{"formula": "monolayer WSi2N4 on Td-MoTe2", "xc": "ML-r2SCAN+rVV10", "unrelaxed work of separation [J/m²]": 0.27}
{"formula": "Ti(0001)/monolayer GaTe contact", "xc": "ML-r2SCAN+rVV10", "unrelaxed work of separation [J/m²]": 1.76}
{"formula": "CoSi₂(110)/monolayer Bi₂Te₃ contact", "xc": "ML-r2SCAN+rVV10", "unrelaxed work of separation [J/m²]": 1.11}
{"formula": "monolayer ZrNCl on Pt(100)", "xc": "ML-r2SCAN+rVV10", "unrelaxed work of separation [J/m²]": 0.44}